Values estimated by a neural network for materials that may not exist:

MgNSn4 [I4/mcm, no. 140] by ML-DFT-r2SCAN → average interband contribution to Im(ε) in the 800–2500 nm range 32.0